Output of a DFT surrogate for materials that may not exist

[ML-r2SCAN + SOC] yttrium thiophosphate (space group P-1): k-linear spin-splitting coefficient of the valence band = 0.000 eV Å
[ML-r2SCAN + SOC] ScLiCaSeS2 (space group Cmcm): k-linear spin-splitting coefficient of the valence band = 0.000 eV Å
[ML-r2SCAN + SOC] N16H10 (space group P-62m): k-linear spin-splitting coefficient of the valence band = 0.000 eV Å
[ML-r2SCAN + SOC] MgZn3O4 (space group P-43m): k-linear spin-splitting coefficient of the valence band = 0.030 eV Å
[ML-r2SCAN + SOC] CdK6Te3S (space group Cmmm): k-linear spin-splitting coefficient of the valence band = 0.000 eV Å
[ML-r2SCAN + SOC] Ni3ZnO7 (space group R-3): k-linear spin-splitting coefficient of the valence band = 0.000 eV Å
[ML-r2SCAN + SOC] ScSr3As3 (space group P-3m1): k-linear spin-splitting coefficient of the valence band = 0.000 eV Å
[ML-r2SCAN + SOC] In5AuTe8 (space group C2): k-linear spin-splitting coefficient of the valence band = 0.335 eV Å
[ML-r2SCAN + SOC] Mg4CaSr4Ba3Sb4As4 (space group P4): k-linear spin-splitting coefficient of the valence band = 0.159 eV Å
[ML-r2SCAN + SOC] calcium bichromate (space group P21): k-linear spin-splitting coefficient of the valence band = 0.052 eV Å
[ML-r2SCAN + SOC] NaCaIn3As3Os3O21 (space group Pc): k-linear spin-splitting coefficient of the valence band = 0.072 eV Å
[ML-r2SCAN + SOC] Hg2TlCsF8 (space group P2/m): k-linear spin-splitting coefficient of the valence band = 0.000 eV Å